Co3Rh on amorphous ZrO2 with 7 O/nm² between them by ML-DFT (r2SCAN) (remark: a learned potential made the glass) -> work of separation W_sep without relaxation 2.51 J/m^2
LaRh2GeBi (P4/nmm), (001) surface by ML-DFT (r2SCAN) -> electron work function 3.65 eV
amorphous Sb82Mg18 oxide by an ML model of a learned potential -> dens. 4.29 g cm⁻³
Pd2Ag3MgYb3 (Ibam) by ML-DFT (r2SCAN) -> modulus of rigidity 23.7 GPa
Sc3P4O14 (P1) by ML-r²SCAN+U -> E_f -3.04 eV/atom
glassy Si0.89Zr0.11O1.128N0.581 by ML-r²SCAN with HSE06's shift (remark: a learned potential made the glass; this method failed a lab check) -> predicted Tauc gap energy ET 4.12 eV
Mg8Cd8Sn16SbP31 (P1), (10-1) surface by ML-DFT (r2SCAN) -> specific surface energy 0.74 J/m^2
Au3Ag4Mn (C2/m) by ML-DFT (r2SCAN) -> bulk modulus 119 GPa